Estimates, from a fitted model

# ML-estimated elastic constant C11 [GPa]; ML-estimated thermal conductivity κ [W/(m K)]
Na2GdNb2InO9 is 201 1.62
Pd0.8Y0.2 is 207 46.5
CeGe12Ru4 is 218 2.71
Hf0.06Zr0.94O2 is 361 5.4
Tl3AsCr2S11P2 is 43.5 0.73
HoCo2B2Ir is 394 25.4
Sr3Sb2CuO9 is 218 2.73
KGd2I6Cl is 28.8 0.51
Sr2HfO4 is 243 2.99
Al13In4As15P2 is 120 7.2
Li9GaAs3P is 81 2.94
K6Na3Sb2As is 30.5 0.97
NdCoIn is 110 4.82
Ta0.86W0.14 is 298 42.6
Mo3Sb6.3Te0.7 is 185 3.66
La21Fe8Ni7C12 is 111 1.71
Co2InMn (No. 225) is 182 16.2
Ar0.94N0.06 is 7.6 1.80
Sm0.6Y0.4 is 62 7.9
Yb2Mn2S7 is 102 2.09
MgBi2 (No. 194) is 58 13.6
Ir0.02Ar0.98 is 4.25 3.72
Cs2TlIO4 is 38.7 0.57
Ti1.5F0.5 is 197 4.70